Estimated by a model fitted to DFT

At the surrogate HSE06 level, rhenium incorporated on the gallium sublattice next to tin incorporated on the gallium sublattice (Re_Ga–Sn_Ga) in indium gallium zinc oxide InGaZnO4 (space group No. 10) (compositionally ordered alloy) shows a pair binding energy for Fermi energy at the conduction band edge (positive means attraction) of 0.02 eV.
At the ML-HSE06 level, palladium incorporated on the silicon sublattice next to interstitial carbon (Pd_Si–C_i) in 4H-SiC shows a pair binding energy for (Pd_Si–C_i) (q = 0) from Pd_Si (q = -1) + C_i (q = +1) (positive means attraction) of 2.46 eV.
According to estimated HSE06, nitrogen incorporated on the oxygen sublattice next to a copper interstitial (N_O–Cu_i) in α-quartz SiO2 (space group No. 154) has a pair binding energy for (N_O–Cu_i) (q = +1) from N_O (q = 0) + Cu_i (q = +1) (positive means attraction) of 1.33 eV.
At the estimated HSE06 level, interstitial Mn next to interstitial O in diamond cubic Si (space group Fd-3m) shows a pair binding energy for Fermi energy at the conduction band edge (positive means attraction) of 0.65 eV.
According to surrogate HSE06, magnesium incorporated on the zirconium sublattice next to tungsten incorporated on the zirconium sublattice (Mg_Zr–W_Zr) in baddeleyite (ZrO2) has a pair binding energy for (Mg_Zr–W_Zr) (q = -3) from Mg_Zr (q = -2) + W_Zr (q = -1) (positive means attraction) of -0.25 eV.
At the estimated HSE06 level, C on Al's site next to Fe on Al's site in alpha-Al2O3 (space group R-3c) shows a pair binding energy for (C_Al–Fe_Al) (q = +1) from C_Al (q = +1) + Fe_Al (q = 0) (positive means attraction) of 0.54 eV.
According to ML-HSE06, boron incorporated on the hafnium sublattice next to indium incorporated on the hafnium sublattice (B_Hf–In_Hf) in HfSiO4 (space group No. 141) has a pair binding energy for (B_Hf–In_Hf) (q = -4) from B_Hf (q = -3) + In_Hf (q = -1) (positive means attraction) of -0.67 eV.
At the ML-estimated HSE06 level, carbon incorporated on the lanthanum sublattice next to fluorine incorporated on the oxygen sublattice (C_La–F_O) in hexagonal La2O3 (space group No. 164) shows a pair binding energy for neutral pair from neutral constituents (positive means attraction) of 2.34 eV.
According to surrogate HSE06, antimony incorporated on the indium sublattice next to an oxygen interstitial (Sb_In–O_i) in cubic InP (space group No. 216) has a pair binding energy for (Sb_In–O_i) (q = +2) from Sb_In (q = +2) + O_i (q = 0) (positive means attraction) of 0.13 eV.
At the ML-predicted HSE06 level, aluminum incorporated on the hafnium sublattice next to lutetium incorporated on the hafnium sublattice (Al_Hf–Lu_Hf) in monoclinic HfO2 shows a pair binding energy for (Al_Hf–Lu_Hf) (q = -2) from Al_Hf (q = -1) + Lu_Hf (q = -1) (positive means attraction) of -0.01 eV.
According to ML-predicted HSE06, cadmium incorporated on the indium sublattice next to sulfur incorporated on the oxygen sublattice (Cd_In–S_O) in bixbyite In2O3 has a pair binding energy for neutral pair from neutral constituents (positive means attraction) of 1.3 eV.
At the ML-predicted HSE06 level, substitutional silicon next to a copper interstitial (Si_C–Cu_i) in diamond (C) shows a pair binding energy for neutral pair from neutral constituents (positive means attraction) of 0.18 eV.
At the ML-predicted HSE06 level, nitrogen incorporated on the oxygen sublattice next to strontium incorporated on the zinc sublattice (N_O–Sr_Zn) in wurtzite ZnO shows a pair binding energy for (N_O–Sr_Zn) (q = 0) from N_O (q = 0) + Sr_Zn (q = 0) (positive means attraction) of 0.11 eV.
According to surrogate HSE06, C on N's site next to interstitial K in wurtzite AlN (space group P63mc) has a pair binding energy for neutral pair from neutral constituents (positive means attraction) of 4.83 eV.
According to estimated HSE06, silicon incorporated on the gallium sublattice next to a lithium interstitial (Si_Ga–Li_i) in wurtzite GaN (space group No. 186) has a pair binding energy for Fermi energy at mid-gap (positive means attraction) of -0.5 eV.
At the ML-HSE06 level, fluorine incorporated on the tellurium sublattice next to a nitrogen interstitial (F_Te–N_i) in sphalerite-type CdTe shows a pair binding energy for (F_Te–N_i) (q = 0) from F_Te (q = +1) + N_i (q = -1) (positive means attraction) of 1.27 eV.
According to estimated HSE06, P on Zr's site next to interstitial F in HfZrO4 (space group Pc) (an ordered alloy) has a pair binding energy for Fermi energy at the conduction band edge (positive means attraction) of 0.26 eV.
According to ML-predicted HSE06, arsenic incorporated on the oxygen sublattice next to arsenic incorporated on the oxygen sublattice (As_O–As_O) in beta-Ga2O3 (space group No. 12) has a pair binding energy for (As_O–As_O) (q = +7) from As_O (q = +3) + As_O (q = +4) (positive means attraction) of -1.69 eV.
According to ML-HSE06, arsenic incorporated on the oxygen sublattice next to bromine incorporated on the oxygen sublattice (As_O–Br_O) in rutile SnO2 has a pair binding energy for (As_O–Br_O) (q = +4) from As_O (q = +3) + Br_O (q = +1) (positive means attraction) of -0.27 eV.
According to ML-estimated HSE06, substitutional sulfur next to substitutional tellurium (S_Ge–Te_Ge) in diamond-cubic Ge (space group No. 227) has a pair binding energy for (S_Ge–Te_Ge) (q = 0) from S_Ge (q = 0) + Te_Ge (q = +2) + 2 e⁻ (positive means attraction) of 1.67 eV.
At the ML-predicted HSE06 level, tin incorporated on the gallium sublattice next to a nitrogen interstitial (Sn_Ga–N_i) in cubic GaAs shows a pair binding energy for Fermi energy at mid-gap (positive means attraction) of 0.52 eV.
At the ML-predicted HSE06 level, gallium incorporated on the molybdenum sublattice next to interstitial sulfur (Ga_Mo–S_i) in molybdenite (MoS2) (space group No. 194) shows a pair binding energy for Fermi energy at the conduction band edge (positive means attraction) of 0.72 eV.
At the ML-predicted HSE06 level, Ba on Mg's site next to interstitial F in MgO (space group Fm-3m) shows a pair binding energy for (Ba_Mg–F_i) (q = 0) from Ba_Mg (q = 0) + F_i (q = 0) (positive means attraction) of 0.78 eV.
At the ML-estimated HSE06 level, magnesium incorporated on the germanium sublattice next to a hydrogen interstitial (Mg_Ge–H_i) in rutile GeO2 shows a pair binding energy for (Mg_Ge–H_i) (q = +1) from Mg_Ge (q = 0) + H_i (q = +1) (positive means attraction) of 0.73 eV.